## trigonal Ba3La6MoO7 in P3m1, #156
ML-r2SCAN meta-GGA results
bulk elastic modulus: 64 GPa

## orthorhombic Ca3Cu9F36K4Rb8 in Imm2, #44
ML-r2SCAN meta-GGA results
effective hole mass: 4.9 m₀